ML estimates for real and hypothetical materials:

ML-r2SCAN run on Zr in Mo at 800 K finished: Gibbs energy of GB segregation = -0.59 eV
ML-r2SCAN run on O in the Cu matrix (T = 750 K) finished: Gibbs energy of GB segregation = -0.81 eV
ML-r2SCAN run on I in Ag at 700 K finished: Gibbs energy of GB segregation = -0.61 eV
ML-r2SCAN run on Ta in Au at 550 K finished: Gibbs energy of GB segregation = -0.16 eV
ML-r2SCAN run on Pd in the Ru matrix (T = 450 K) finished: Gibbs energy of GB segregation = -0.39 eV
ML-r2SCAN run on In in the Ta matrix (T = 700 K) finished: Gibbs energy of GB segregation = -0.35 eV
ML-r2SCAN run on Cd in the Ti matrix (T = 650 K) finished: Gibbs energy of GB segregation = -0.26 eV
ML-r2SCAN run on O in the Ag matrix (T = 550 K) finished: Gibbs energy of GB segregation = -0.37 eV
ML-r2SCAN run on Ba in the Pd matrix (T = 400 K) finished: Gibbs energy of GB segregation = -1.51 eV
ML-r2SCAN run on O in the Ag matrix (T = 900 K) finished: Gibbs energy of GB segregation = -0.32 eV
ML-r2SCAN run on Se in the Ti matrix (T = 500 K) finished: Gibbs energy of GB segregation = -0.60 eV
ML-r2SCAN run on Hg in the Pd matrix (T = 550 K) finished: Gibbs energy of GB segregation = -0.24 eV
ML-r2SCAN run on Br in the Pd matrix (T = 550 K) finished: Gibbs energy of GB segregation = -0.78 eV
ML-r2SCAN run on Sn in the Mo matrix (T = 600 K) finished: Gibbs energy of GB segregation = -0.92 eV
ML-r2SCAN run on In in the Ag matrix (T = 650 K) finished: Gibbs energy of GB segregation = -0.12 eV
ML-r2SCAN run on Au in Al at 850 K finished: Gibbs energy of GB segregation = -0.43 eV
ML-r2SCAN run on B in the Mo matrix (T = 550 K) finished: Gibbs energy of GB segregation = -2.96 eV
ML-r2SCAN run on O in the Cu matrix (T = 650 K) finished: Gibbs energy of GB segregation = -0.83 eV
ML-r2SCAN run on Pd in the W matrix (T = 800 K) finished: Gibbs energy of GB segregation = -1.48 eV
ML-r2SCAN run on Y in the Co matrix (T = 500 K) finished: Gibbs energy of GB segregation = -1.52 eV
ML-r2SCAN run on Mg in the Cu matrix (T = 900 K) finished: Gibbs energy of GB segregation = -0.44 eV
ML-r2SCAN run on Tl in the Pd matrix (T = 800 K) finished: Gibbs energy of GB segregation = -0.25 eV
ML-r2SCAN run on Pt in the Ti matrix (T = 650 K) finished: Gibbs energy of GB segregation = -0.42 eV
ML-r2SCAN run on Ti in the Pd matrix (T = 450 K) finished: Gibbs energy of GB segregation = -0.03 eV
ML-r2SCAN run on B in hcp Co at 550 K finished: Gibbs energy of GB segregation = -1.32 eV
ML-r2SCAN run on As in Rh at 550 K finished: Gibbs energy of GB segregation = -0.88 eV
ML-r2SCAN run on Li in the Al matrix (T = 450 K) finished: Gibbs energy of GB segregation = -0.23 eV
ML-r2SCAN run on Sr in the Ti matrix (T = 650 K) finished: Gibbs energy of GB segregation = -0.48 eV
ML-r2SCAN run on Zr in the Mo matrix (T = 900 K) finished: Gibbs energy of GB segregation = -0.58 eV
ML-r2SCAN run on Ni in the Ta matrix (T = 550 K) finished: Gibbs energy of GB segregation = -1.31 eV
ML-r2SCAN run on In in Au at 800 K finished: Gibbs energy of GB segregation = -0.24 eV
ML-r2SCAN run on Ti in Pt at 400 K finished: Gibbs energy of GB segregation = -0.02 eV